Properties predicted by machine learning for real and hypothetical materials (not calculations).

[ML-r2SCAN] EuGd2As2O8 (space group Pnma): shear modulus of elasticity = 38.4 GPa